Output of a DFT surrogate (not first-principles results).

Formula  Space group  Case  Functional  Result
In₇Cu₇Ge₆Te₃S₂₁  Cc, monoclinic  -  ML-DFT-r2SCAN  ε(0) 13
magnesium manganese oxide (Mg₄MnO₅)  C2/m, monoclinic  (312̄)-oriented surface, from the bulk band edges  ML-r2SCAN+U  E_vac − E_VBM 3.7 eV